# Properties predicted by machine learning

According to ML-r²SCAN+rVV10, a Bi(011̄2) contact to Bi₂Se₃ monolayer has a W_ad (unrelaxed) of 0.4 J/m².
At the ML-r2SCAN level, a monoclinic LiLa₄O₇(100) slab [#12] shows a γ_surf of 0.7 J/m².
According to ML-r²SCAN+rVV10, Th(111) deposited on PdP₂O₆(210) (remark: this method failed a lab check) has a work of separation of 3.7 J/m².
According to ML-r2SCAN, a rhombohedral Ti₂MnZnO₆(101̄7) slab [#146] has a γ_surf of 1.0 J/m².